Estimates, from a fitted model

For each compound: ML-estimated Debye temperature [K]; ML-estimated total thermal conductivity [W/(m K)]; ML-estimated highest phonon frequency [cm^-1]; ML-estimated incompressibility [gigapascals]
NaCu3Ir4O12 (Im-3) = 404, 7.2, 683, 230
As3 La1 = 257, 4.1, 230, 62
Cu9 Si4 Sm1 = 387, 27, 377, 130
Cu4 Mg1 Sc1 = 347, 49, 305, 100
Mg1 Te7 Zn6 = 217, 4.2, 271, 48
TbOs2 = 261, 10, 253, 220
Al1 Pt4 = 266, 21, 257, 260
Mo5P0.47B2.53 = 523, 23, 619, 290
Nb0.76Ba0.04CoSb (F-43m) = 360, 4.7, 288, 140
Al2 Be3 Ge6 O18 = 602, 7.6, 1069, 150
beryllium phosphide (Be3P2) = 751, 20, 677, 100
As7 Dy2 Ni12 = 341, 4.3, 292, 150
Ge1 Ni6 Y12 = 252, 1.3, 207, 62
La1 Na1 Sb2 = 218, 10, 177, 42
Mo4 Pd3 Se16 = 180, 3.7, 345, 29
Cr1 F1 O2 = 335, 2.8, 1024, 30
Co2 Sn9 Sr1 = 227, 11, 216, 66
Nb0.88B2Mo0.12 = 844, 70, 821, 290
N1 Nb1 O1 Zr1 (Fm-3m) = 451, 13, 614, 220
Au2 Cd1 = 166, 120, 141, 120
Au1 Cu1 Pd1 Pt1 Sn1 = 218, 35, 207, 160
YCu1.95Mg0.05Bi2Se2O4 = 241, 1.3, 518, 65
Cl9 Rb3 Ti2 = 183, 0.70, 342, 15
Au0.2Cu0.8Te2 = 202, 1.2, 181, 46